Estimates, from a fitted model

# ML-estimated Debye temperature Θ_D [K]; ML-estimated highest phonon frequency [cm^-1]
Pd-Au compound Pd0.3Au0.7, 203 169
calcium gallium arsenide (CaGaAs), 298 255
Cu4 Lu1 Se1, 242 241
Pbam MgAl8Tb2, 413 341
lutetium bismuth oxide (Lu6BiO12) (R-3, no. 148), 365 681
Ca-Ni compound Ca3Ni4, 307 267
titanium gallium carbide (Ti4Ga3C6), 677 764
Im-3m W0.6Ti0.4, 324 307
yttrium thallium bismuth selenide (YTl2BiSe4), 178 176
I4/mmm EuPt2In7, 185 186
SrTlAg, 160 135
Ge2 Ni4 O11 Tm2, 511 778
Pt-Nb compound Pt7Nb3, 318 189
Ge1 Lu1 Pd2, 237 202
Ni-Sn compound NiSn2, 243 179
Au9 Co19 Cr19 Fe19 Ni34, 375 285
potassium copper germanide (K3CuGe4) (Pmmn, no. 59), 222 308
Ge1 Sb4 Se7 (P-3m1, no. 164), 203 209
Pr1 Se1 Te13, 161 176
cobalt boride (CoB2), 801 888
Co1 Pd2 Te2, 213 239
Fe-Mn compound Fe0.89Mn0.11, 437 313
Zr1.14Cr1.86, 348 304
As2 Ca2 Fe2 Mn1 O2, 298 499